Machine-learning estimates, not calculations

ML-r2SCAN+rVV10 run on CuScS2 (11-20) covered by KCl (100) finished: work of interfacial separation = 0.58 J m⁻²